Surrogate-model predictions

formula, functional, remark, work of separation [J/m²]
Ba₃P₄(110) covered by WO₃(001), estimated r2SCAN+rVV10, -, 1.02
Sb(0001) on RhSi(110) (FeSi structure), estimated r2SCAN+rVV10, "this method has passed no lab check, and failed one on pairs that react", 0.93
Cmcm ZrTe5(021) on Fm-3m Au(111), estimated r2SCAN+rVV10, -, 0.82
ZrNi₃(10-10) covered by CuTe(001), estimated r2SCAN+rVV10, -, 1.59
AcH₂(111) covered by Co₂MnGe(110), estimated r2SCAN+rVV10, -, 2.07
Ce(111) on Si-ended Ti3SiC2(0001) (312 MAX structure), estimated r2SCAN+rVV10, "this method has passed no lab check, and failed one on pairs that react", 3.34
CaNb₂O₄(010) covered by SrHg(110), estimated r2SCAN+rVV10, this method failed a lab check: work of separation, 1.07
HfO₂(110) (polar orthorhombic hafnia structure)–La(111) interface, estimated r2SCAN+rVV10, this method failed a lab check: a work of adhesion's change between two substrates, 1.83
YNi₂(100) covered by TaN(10-10) (P-62m), estimated r2SCAN+rVV10, -, 4.4
CuAlS₂(110) covered by InGaAs₂(100) [zincblende (110)], estimated r2SCAN+rVV10, -, 0.6
BaMg₂P₂(10-11) covered by AuSn(10-10), estimated r2SCAN+rVV10, this method failed a lab check: work of separation, 0.87
Pd₄S(001) covered by Nb₅B₆(010), estimated r2SCAN+rVV10, -, 5.01
P6222 NbGe2(10-10) on P6/mmm YB2(11-20), estimated r2SCAN+rVV10, -, 3.15
Fm-3m Ni(111) on I4/mcm Nb5Si3(101), estimated r2SCAN+rVV10, -, 4.08
RbGeI₃(110) covered by TiAl₃(001), estimated r2SCAN+rVV10, this method failed a lab check: work of separation, 1.17
BaSnF₆(10-10) covered by Nb₃Al₂C(100), estimated r2SCAN+rVV10, this method failed a lab check: work of separation, 1.87
P63/mmc Mg(0001) on Fm-3m Ir(110), estimated r2SCAN+rVV10, -, 4.21
K₂PtCl₆(111) covered by MgAl₂C₂(0001), estimated r2SCAN+rVV10, -, 0.91
InF₃(01-12) covered by Cu(111), estimated r2SCAN+rVV10, this method failed a lab check: work of separation, 0.89
CaCN₂(01-12) covered by SiS₂(010), estimated r2SCAN+rVV10, -, 0.24
Fm-3m Pb(100) on I4/m Ti5Se4(110), estimated r2SCAN+rVV10, -, 0.71
CuMnAs(100) covered by PdCoO₂(0001), estimated r2SCAN+rVV10, -, 4.18
Fm-3m Co2FeAl(110) on I4/mmm VNi3(101), estimated r2SCAN+rVV10, -, 4.85
Co₂Al₉(101) covered by cubic TaN(100), estimated r2SCAN+rVV10, -, 2.52
NiO(100) covered by LiCl(100), estimated r2SCAN+rVV10, -, 0.5
SiO₂(100) (rutile structure)–Nb(110) interface, estimated r2SCAN+rVV10, this method failed a lab check: a work of adhesion's change between two substrates, 1.26
F-43m SiC(110) on P4/nmm AgLaOS(001), estimated r2SCAN+rVV10, -, 1.65
TaN-ended TaN(10−11) (tungsten carbide structure)–Ca(001) interface, estimated r2SCAN+rVV10, "this method has passed no lab check, and failed one on pairs that react", 2.64
Fm-3m Pd(110) on R-3m B6As(10-11), estimated r2SCAN+rVV10, this method failed a lab check: work of separation, 3.65
Fm-3m Ir(110) on Fm-3m PtIn2(110), estimated r2SCAN+rVV10, -, 3.62
LaZn₅(11-21) covered by Mo₂C(111), estimated r2SCAN+rVV10, -, 3.36
InGaN₂(110) [wurtzite (10-10)] covered by Mo(110), estimated r2SCAN+rVV10, this method failed a lab check: work of separation, 2.81